These calculated values have been blurred a little, so none is exact

| Compound | Space group | Case | Method | Remark | Result |
|---|---|---|---|---|---|
| beta-silicon carbide | - | antisite C on the Si sublattice next to antisite C on the Si sublattice | approximate HSE06 hybrid DFT | - | binding energy Eb ((C_Si-C_Si)^× from C_Si^× + C_Si^×, positive means attraction) -0.27 eV |
| diamond cubic Si | Fd-3m | As on Si's site next to Sb on Si's site | approximate HSE06 hybrid DFT | - | binding energy Eb ((As_Si-Sb_Si)^× from As_Si^• + Sb_Si^• + 2 e⁻, positive means attraction) 0.22 eV |
| diamond-cubic Ge | Fd-3m | In on Ge's site next to Sb on Ge's site | approximate HSE06 hybrid DFT | - | binding energy Eb (Fermi energy at the valence band edge, positive means attraction) 0.6 eV |
| α-quartz silica | No. 154 | C substitutional on Si next to a Hf substitutional on Si | approximate HSE06 hybrid DFT | C_Si–Hf_Si can rearrange into a lower defect | binding energy Eb (Fermi energy at the valence band edge, positive means attraction) 0.67 eV |
| monoclinic hafnia | No. 14 | Lu substitutional on Hf next to a Ti substitutional on Hf | approximate HSE06 hybrid DFT | - | binding energy Eb (neutral defects, positive means attraction) 0.06 eV |
| gallium antimonide | - | Be substitutional on Ga next to antisite Ga on the Sb sublattice | approximate HSE06 hybrid DFT | Ga_Sb(0) may not be converged | binding energy Eb (neutral defects, positive means attraction) 0.37 eV |
| bixbyite indium(III) oxide | - | C substitutional on O next to a F substitutional on O | approximate HSE06 hybrid DFT | - | binding energy Eb ((C_O-F_O)^• from C_O^•• + F_O^• + 2 e⁻, positive means attraction) -0.3 eV |
| monoclinic ZrO2 | P21/c | Hf on Zr's site next to interstitial F | approximate HSE06 hybrid DFT | Hf_Zr–F_i(+1) can rearrange into a lower defect; Hf_Zr–F_i can rearrange into a lower defect; F_i(+1) can rearrange into a lower defect; F_i can rearrange into a lower defect | binding energy Eb (Fermi level at the host's own trapped hole's level, positive means attraction) 0.25 eV |
| ordered Hf0.5Zr0.5O2 | No. 7 | C substitutional on O next to an Y substitutional on Hf, long-range-ordered alloy | approximate HSE06 hybrid DFT | - | binding energy Eb ((C_O-Y_Hf)′′′ from C_O′′ + Y_Hf′, positive means attraction) -0.8 eV |
| β-Ga2O3 | C2/m | F on O's site next to a vacancy of Ga | approximate HSE06 hybrid DFT | the host may rearrange around v_Ga(-2); v_Ga can rearrange into a lower defect | binding energy Eb ((F_O-V_Ga)′ from F_O^• + V_Ga′′, positive means attraction) 1.98 eV |
| α-quartz germania | - | Hf substitutional on Ge next to an Y substitutional on Ge | approximate HSE06 hybrid DFT | the host may rearrange around Hf_Ge–Y_Ge(+2); Y_Ge can rearrange into a lower defect; the host may rearrange around Y_Ge(+2); a lower state of Y_Ge(+2) may be missing | binding energy Eb (Fermi level at the host's own trapped hole's level, positive means attraction) 0.31 eV |
| zinc-blende SiGe | F-43m | B on Si's site next to C on Si's site, an ordered alloy | approximate HSE06 hybrid DFT | B_Si–C_Si(-1) can rearrange into a lower defect; B_Si(-1) can rearrange into a lower defect; C_Si(0) can rearrange into a lower defect | binding energy Eb (Fermi energy at the valence band edge, positive means attraction) 0.08 eV |